According to ML-r2SCAN, rhombohedral Mg5Ni2BiAs (R3m, No. 160) has a crystal binding energy relative to isolated atoms of 2.84 eV per atom. At the ML-r²SCAN with spin–orbit coupling level, KNaBeCl4 (P21/m) shows a r²SCAN bandgap including SOC of 6.28 eV. At the ML-r2SCAN level, AuRhAg2 (P4/mmm) shows a resistivity × MFP along the best axis of 10.3 ×10⁻¹⁶ Ω m². At the ML-r2SCAN level, Sc2AgBi3 (P-4m2) shows an E_coh (SOC) of 3.10 eV per atom. At the ML-r2SCAN level, orthorhombic La2GdSbO7 (Imma, No. 74) shows a polaron binding energy Ep (holes) of 227 meV. At the ML-r²SCAN+U level, the (01-12) rhombohedral Ba2NiSeO6 surface (R-3m, No. 166) shows a scalar surface stress ½ Tr f (positive if tensile) of 0.66 N/m. According to ML-r2SCAN, tetragonal La4Ru3Au (P4/mmm, No. 123) has an interband imaginary permittivity ε″ at 3 eV of 15.1. According to ML-r²SCAN+rVV10, amorphous Ta46Ba46Ga8 oxide (remark: a learned potential made the glass) has an average bond length of 2.407 Å. According to ML-r2SCAN, monoclinic Mg4Ta3Mn4Cu5 (Cm, No. 8) has an elastic modulus (E) of 139 GPa. At the ML-r2SCAN level, trigonal Pb3V6O6N8 (P-3, No. 147) shows an E_coh (SOC) of 5.23 eV per atom. According to ML-r2SCAN, triclinic Lu2Mo3O12 (lutetium molybdate) (P-1, No. 2) has a largest phonon band gap of 189 1/cm. According to ML-r²SCAN+rVV10, CuAu(101) on Mo2C(111) (ζ-Fe2N structure) has an interface spacing of 1.55 Å.